# Neural-network predictions for known or invented materials (not simulated directly)

Crystal; Symmetry; Method; Bulk modulus [GPa]
Co2 Mg2 Zn1; Immm, no. 71; ML-DFT (r2SCAN); 85
InSnSe; I4/mmm; ML-r²SCAN+rVV10; 53